Compound, Symmetry, Functional, Remark, Result
(013)-oriented BaLa2GeSe2 surface, "Pmma, #51", ML-r²SCAN+rVV10, -, work function φ 2.90 eV
"Si0.59375Ge0.28125Sn0.125/AlAs interface, pseudomorphic on InP(001)", -, ML-HSE06 with spin–orbit coupling, this method failed a lab check, conduction band offset of AlAs with respect to Si0.59375Ge0.28125Sn0.125 0.35 eV